Calculated results with some random noise added

[approximate hybrid DFT (HSE06)] m-ZrO2, N at the O position paired with Sc at the Zr position (remark: the host may rearrange around N_O–Sc_Zr(+3)): triple donor level (2+/3+) below E_c = 3.75 eV
[approximate hybrid DFT (HSE06)] m-HfO2, C at the O position paired with Zr at the Hf position: transition level (2−/+) below E_c = 3.17 eV
[approximate hybrid DFT (HSE06)] 4H-SiC (space group #186), B at the C position paired with B at the C position (remark: B_C–B_C(+4) may not be converged; at or just beyond a band edge in HSE06): transition level (+/4+) below E_c = 2.76 eV
[approximate hybrid DFT (HSE06)] ordered Hf0.5Zr0.5O2 (space group #7), La at the Zr position paired with W at the Hf position, alloy in an ordered configuration (remark: some electrons of La_Zr–W_Hf(-5) may be the host's own; La_Zr–W_Hf(-5) may not be converged; La_Zr–W_Hf(-7) may not be converged; some electrons of La_Zr–W_Hf(-7) may be the host's own; the host may rearrange around La_Zr–W_Hf(-7)): transition level (7−/5−) below E_c = -0.32 eV
[approximate hybrid DFT (HSE06)] sapphire (Al2O3), Ca at the Al position paired with N at the O position (remark: the host may rearrange around Ca_Al–N_O(+2)): transition level (0/2+) below E_c = 6.15 eV
[approximate hybrid DFT (HSE06)] low quartz (SiO2), C at the O position paired with Hf at the Si position (remark: C_O–Hf_Si(-1) has rearranged away from the named sites; C_O–Hf_Si(-2) has rearranged away from the named sites): double acceptor level (2−/−) below E_c = 3.46 eV
[approximate hybrid DFT (HSE06)] cubic Sc2O3, Al at the Sc position paired with Zr at the Sc position: acceptor level (−/0) below E_c = 0.06 eV